Estimates, from a fitted model

Columns: ML-estimated second-order elastic constant C44 [GPa]; ML-estimated Debye temperature [K]; ML-estimated bulk modulus B [GPa]
As₀.₈₅Sb₀.₁₅ = 39.0 256 45
LiK3Cr2O8 = 13.3 307 29
SIn₂ = 23.8 191 35
Mg₆Ti₃Mo₂O₁₆ = 74 639 150
Gd3Be2V3Se14 = 21.6 229 51
AsInS₄ = 19.4 203 21
Bi₁.₂₅Y₀.₇₅O₃ = 40.1 307 75
Mn4Ge7 = 51 382 90
Be₀.₈₅Ni₀.₁₅ = 102 874 130
Hf₂.₈₅Zr₀.₁₅N = 80 279 160
Ni₀.₀₀₉₅Ru₀.₉₄₀₅O = 86 447 250
NdTeCl = 31.3 232 61
InGa₂ = 13.4 179 54
TlI₃ (space group R-3) = 7.6 93.6 11
Mg₂PBr = 25.5 360 45
ZrNd₂InFe₂ = 30.9 240 71
Hf3Si = 78 270 130
MgZnI₂Br₂ = 6.9 140 15
LaGaPHO₆ = 53 459 110
Co2.21P0.79S4 (space group Fd-3m) = 45.3 369 79